formula, space group, system, method, ionization energy [eV]
LiSn4Ru2H13, P63/mmc, "(0001) surface, from the bulk band edges", ML-r2SCAN meta-GGA, 4.92